Surrogate-model predictions for known or invented materials (not calculations):

Cs2ThO3 (C2/m), (11-2) surface / ML-r2SCAN+rVV10 / surface energy γ: 0.5 J/m²
F-43m CdS(110) on R-3m SrCN2(01-12) / ML-r2SCAN+rVV10 with HSE06 band edges / ΔEv (film relative to the substrate): 0.1 eV